Estimated by a model fitted to DFT

Crystal & Case & Method & Remark & +2/0 charge-state transition energy above the VBM [eV] \\
\hline
cuprite (Cu2O) & single Zr atom replacing Cu and the Cl-on-O substitution on neighbouring sites & ML-predicted HSE06 & shallow levels aren't counted & 0.59 \\